Wherever a method is named below, the value is a machine-learned estimate of what it would give, not a calculation or measurement. Some random noise has been added.

The ML-predicted DFT-r2SCAN relaxed separation energy per unit area for Sb(0001) in contact with Si-terminated W5Si3(110) across an interface containing a sheet density of 1.0e15 Si atoms per cm² (remark: not checked against measurements) is 0.58 J/m².
Density functional theory with ML-predicted DFT-r2SCAN puts the relaxed adhesion energy (work per area to split the interface, minimized over which surface keeps the impurity) for an overlayer of Sn(100) on CoSi2(110) with O at a dose of 1.0e15 cm^-2 at the buried interface (remark: not checked against measurements) at about 0.1 J/m².
In this work, the relaxed work of separation (impurity left on the energetically preferred surface) for an overlayer of Ta(110) on N-terminated Ta2N(-12-11) with C at a dose of 4.9e14 cm^-2 at the buried interface (remark: not checked against measurements) at the ML-predicted DFT-r2SCAN level is about 3.88 J/m².
If ML-predicted DFT-r2SCAN is used for a layer of Pd(111) on a substrate of Ta2O5(100) with F at 13.1 atoms per nm² sandwiched between them (remark: not checked against measurements), the resulting relaxed work of separation (cost per unit area of detaching the film, with the impurity on the more favourable face) is about 0.5 J/m².
Checked the ML-predicted DFT-r2SCAN impurity-modified work of separation for the Fe(110)/CaO(001) boundary decorated with 12.3 atoms of O per square nanometre (remark: not checked against measurements) and got 0.5 J/m².
The ML-predicted r2SCAN+rVV10 functional places the impurity-modified work of separation for LiTaO3(10-10) coated with V(110), with 1.3e15 atoms/cm² of F at the boundary (remark: this method failed a lab check: a work of adhesion's change between two substrates) at about 0.6 J/m².
With exchange and correlation described by ML-predicted DFT-r2SCAN, the relaxed interfacial work of separation for the W(110)-on-Ti5Si3(10-10) interface carrying Mn impurities at 1.1e15 cm⁻² (remark: not checked against measurements) is 4.6 J/m².
For the relaxed separation work (lower of the values for leaving the impurity on the film or on the substrate) for the Bi(0001)/rutile-type SiO2(110) boundary decorated with 1.29 ML of H (remark: this method failed a lab check: a work of adhesion's change between two substrates), the ML-predicted r2SCAN+rVV10 value is 0.4 J/m².
